Approximate values from a learned model for real and hypothetical materials:

Calculations on non-crystalline Hf₀.₂₉Sr₀.₂₇Si₀.₂₇Al₀.₁₇O₀.₉₂₈N₀.₄₇₈ with ML-r2SCAN+rVV10 (remark: a learned potential made the glass) yield a ΔE_form of -2.7 eV per atom.

With ML-r2SCAN+rVV10, we obtain for amorphous Al82Si18 oxynitride with 20% N (remark: a learned potential made the glass) a ΔE_form of -2.8 eV per atom.

With ML-r2SCAN+rVV10, we obtain for non-crystalline Si₄₇Ge₁₆Te₃₇ (remark: a learned potential made the glass) a ΔE_form of 0.1 eV per atom.

Calculations on non-crystalline 58.3HfO₂–37.5MgO–4.2La₂O₃ (mol%) with ML-r2SCAN+rVV10 (remark: a learned potential made the glass) yield a ΔE_form of -3.5 eV per atom.

With ML-r2SCAN+rVV10, we obtain for non-crystalline 56.4Al₂O₃–14.5Lu₂O₃–29.1SiO₂ (mol%) (remark: a learned potential made the glass) a ΔE_form of -3.3 eV per atom.

With ML-r2SCAN+rVV10, we obtain for non-crystalline 90.7SnO₂–6.6Nb₂O₅–2.7Ta₂O₅ (mol%) (remark: a learned potential made the glass) a ΔE_form of -1.9 eV per atom.

Calculations on non-crystalline 54Sc₂O₃–37P₂O₅–9Al₂O₃ (mol%) with ML-r2SCAN+rVV10 (remark: a learned potential made the glass) yield a ΔE_form of -3.2 eV per atom.

With ML-r2SCAN+rVV10, we obtain for non-crystalline 68ZnO–21SnO₂–11SiO₂ (mol%) (remark: a learned potential made the glass) a ΔE_form of -1.8 eV per atom.

Calculations on non-crystalline 37Al₂O₃–63ZnO (mol%) with ML-r2SCAN+rVV10 (remark: a learned potential made the glass) yield a ΔE_form of -2.5 eV per atom.

Calculations on non-crystalline Al₄₈C₁₄H₃₈ (2.407 g/cc) with ML-r2SCAN+rVV10 (remark: a learned potential made the glass) yield a ΔE_form of 0.0 eV per atom.

With ML-r2SCAN+rVV10, we obtain for non-crystalline Ge₀.₆₃Ti₀.₃₇O₀.₈N₀.₈ (remark: a learned potential made the glass) a ΔE_form of -1.5 eV per atom.

Calculations on amorphous C41H59 at 2.129 g/cm³ with ML-r2SCAN+rVV10 (remark: a learned potential made the glass) yield a ΔE_form of 0.1 eV per atom.

Calculations on non-crystalline Si₂₂Ge₁₀S₄₁Te₂₇ with ML-r2SCAN+rVV10 (remark: a learned potential made the glass) yield a ΔE_form of -0.4 eV per atom.

With ML-r2SCAN+rVV10, we obtain for non-crystalline Sn₃₅Se₅₈Te₇ (remark: a learned potential made the glass) a ΔE_form of -0.3 eV per atom.

With ML-r2SCAN+rVV10, we obtain for non-crystalline 42.9Al₂O₃–31.4TiO₂–25.7SiO₂ (mol%) (remark: a learned potential made the glass) a ΔE_form of -3.2 eV per atom.

Calculations on non-crystalline 58Al₂O₃–20.5Sc₂O₃–21.4HfO₂ (mol%) with ML-r2SCAN+rVV10 (remark: a learned potential made the glass) yield a ΔE_form of -3.4 eV per atom.

With ML-r2SCAN+rVV10, we obtain for non-crystalline 66.7HfO₂–26La₂O₃–7.3Al₂O₃ (mol%) (remark: a learned potential made the glass) a ΔE_form of -3.7 eV per atom.

Calculations on amorphous Si39Al39Ni22 oxide with ML-r2SCAN+rVV10 (remark: a learned potential made the glass) yield a ΔE_form of -2.9 eV per atom.

With ML-r2SCAN+rVV10, we obtain for non-crystalline Sb₃₂As₃₇S₃₁ (remark: a learned potential made the glass) a ΔE_form of 0.0 eV per atom.

With ML-r2SCAN+rVV10, we obtain for non-crystalline Si₃₁Hf₁₇Se₅₂ (remark: a learned potential made the glass) a ΔE_form of -0.6 eV per atom.

With ML-r2SCAN+rVV10, we obtain for non-crystalline La₂₈In₁₈Se₅₄ (remark: a learned potential made the glass) a ΔE_form of -1.4 eV per atom.

With ML-r2SCAN+rVV10, we obtain for amorphous B48Al27Si25 oxide (remark: a learned potential made the glass) a ΔE_form of -2.8 eV per atom.

Calculations on non-crystalline Ge₂₂Sb₅S₄₈Te₂₅ with ML-r2SCAN+rVV10 (remark: a learned potential made the glass) yield a ΔE_form of -0.2 eV per atom.

With ML-r2SCAN+rVV10, we obtain for amorphous Fe85Hf15 oxide (remark: a learned potential made the glass) a ΔE_form of -2.4 eV per atom.

With ML-r2SCAN+rVV10, we obtain for non-crystalline Zn₉Te₅₄S₃₇ (remark: a learned potential made the glass) a ΔE_form of 0.0 eV per atom.

With ML-r2SCAN+rVV10, we obtain for amorphous Zr63La24Si13 oxide (remark: a learned potential made the glass) a ΔE_form of -3.6 eV per atom.

With ML-r2SCAN, we obtain for amorphous Ni76Sr19N5 (remark: a learned potential made the glass) a ΔE_form of 0.0 eV per atom.

Calculations on non-crystalline 35.3B₂O₃–49.6SiO₂–15Y₂O₃ (mol%) with ML-r2SCAN+rVV10 (remark: a learned potential made the glass) yield a ΔE_form of -3.0 eV per atom.

With ML-r2SCAN+rVV10, we obtain for amorphous Ti40La30Nb18Zr12 oxide (remark: a learned potential made the glass) a ΔE_form of -3.5 eV per atom.

Calculations on non-crystalline B₀.₅₈Si₀.₄₂O₁.₂₀₂N₀.₃₃₉ with ML-r2SCAN+rVV10 (remark: a learned potential made the glass) yield a ΔE_form of -2.3 eV per atom.

With ML-r2SCAN+rVV10, we obtain for non-crystalline 23.7Al₂O₃–20.1Ta₂O₅–34.5HfO₂–21.6SrO (mol%) (remark: a learned potential made the glass) a ΔE_form of -3.3 eV per atom.

With ML-r2SCAN+rVV10, we obtain for non-crystalline Lu₀.₅₄Zr₀.₂₅Hf₀.₂₁O₁.₄₈₃N₀.₁₆₅ (remark: a learned potential made the glass) a ΔE_form of -3.5 eV per atom.